Machine-learning estimates, not calculations

Calculations on interstitial sulfur diffusion in SiO2 (P3221) (α-quartz, charge +2) with estimated r2SCAN yield a migration energy of 0.95 eV.

With estimated HSE06, we obtain for As atom at an interstitial site in charge state 0 in ZrSiO4 (I41/amd) (zircon-type) a migration barrier of 0.62 eV.